According to ML-r2SCAN, SrFeN3 (strontium iron nitride) [C2/m] (temperature: 300 K) has a lattice thermal conductivity κl in the absence of isotopic disorder of 2.37 W/(m K).

According to ML-r2SCAN, a pair of Si_Zr and Zr_Si antisite defects in Zr9Si2GeO24 [P1] (charge: 0) has a close anti-site pair energy of 2.21 eV.

According to ML-r2SCAN+rVV10 with HSE06 band edges, the HfN(100)/1L-MoSSe (Se side down) junction (remark: this method failed a lab check) has an electron Schottky barrier of 0.40 eV.

According to ML-r2SCAN, a neutral Zn vacancy (VZn) in Sn2Zn2P3N [C2] (Zn-rich regime) has a ΔEf of 2.76 eV.